Surrogate-model predictions

compound  space group  system  theory  result
monoclinic HfO2  P21/c  Li on Hf's site next to Na on Hf's site  ML-hybrid DFT (HSE06)  complex binding energy for EF = Ev + Eg/2 (> 0 is attractive) -1.53 eV
monoclinic zirconia  -  Ge replacing Zr neighboring Ag replacing Zr  ML-estimated hybrid DFT (HSE06)  complex binding energy for Ag_Zr′ + Ge_Zr^{×} ⇌ (Ag_Zr-Ge_Zr)′ (> 0 is attractive) 0.69 eV